ZrSrK2Se2O10 (P1, #1)
functional: ML-hybrid DFT (HSE06)
electronic part of the relative permittivity (εel): 2.73

As2F7 (P2_1/m, #11)
functional: ML-DFT (r2SCAN)
formation energy: -2.23 eV atom⁻¹

MgAg5Ga2 intermetallic (I4/mmm, #139)
functional: ML-DFT (r2SCAN)
estimated bandgap: 0.00 eV

Mg11Au4In9 intermetallic (Cmmm, #65)
functional: ML-DFT (r2SCAN)
estimated bandgap: 0.00 eV

Ba2CaAl2P4 (barium calcium aluminum phosphide) (C2/m, #12), lanthanum incorporated on the calcium sublattice
functional: ML-hybrid DFT (HSE06)
remark: further charges may be stable
(+/0) thermodynamic transition level above the valence band edge: 0.99 eV

ternary skutterudite Sn3Co2Se3, antisite tin on the selenium sublattice
functional: ML-r2SCAN with HSE06 band edges
remark: further charges may be stable
(+/0) thermodynamic transition level above the valence band edge: 0.16 eV

Ru2GaSn (Fm-3m), Sn and Ga on each other's sites, charge: 0
functional: ML-DFT (r2SCAN)
energy cost of swapping two nearby atoms: 0.28 eV

Y2Ir2Si (Immm), (001) surface
functional: ML-DFT (r2SCAN)
vacuum work function: 2.33 eV

Ag2Mn3P4O14 (P-1, #2)
functional: ML-r2SCAN+U
remark: without LO-TO splitting
maximum zone-center phonon frequency (no LO-TO splitting): 1160 cm-1

YGaO3 (yttrium gallium oxide) (Pcca, #54), (100)-oriented surface, from the bulk band edges
functional: ML-DFT (r2SCAN)
ionization energy: 6.70 eV

CeNb3S6 (cerium niobium sulfide) (P6_3/mcm, #193)
functional: ML-DFT (r2SCAN)
electronic part of the relative permittivity (εel): 13.0

Sr5Mn5O14 (strontium manganese oxide) (Ama2, #40)
functional: ML-r2SCAN+U
effective mass of holes: 12.8 m₀

Nb2WMo2O14 (C2/c)
functional: ML-hybrid DFT (HSE06)
estimated bandgap: 3.20 eV

LiTlZnTe2 (C2/m)
functional: ML-r2SCAN+rVV10
CBM effective mass: 0.36 m₀

Sb24Te44Se32 glass (at.%)
functional: an ML model of a learned potential
density ρ: 5.59 g cm⁻³

tetragonal La2O2Te(101)/rhombohedral IrF3(01-12) stack
functional: ML-r2SCAN+rVV10
remark: this method failed a lab check
W_sep: 1.52 J m-2